Neural-network predictions for known or invented materials:

We ran ML-r²SCAN with HSE06 band edges on substitutional aluminum on the cerium site in Rb₂CeUO₆ (space group No. 3) (remark: further charges may be stable) and found that its (0/-1) level relative to the valence band maximum is 1.4 eV.

We ran ML-hybrid DFT (HSE06) on substitutional chlorine on the selenium site in Cs₁₁AsAu₇Se₁₁ (space group No. 139) (remark: further charges may be stable) and found that its (0/-1) level relative to the valence band maximum is 1.0 eV.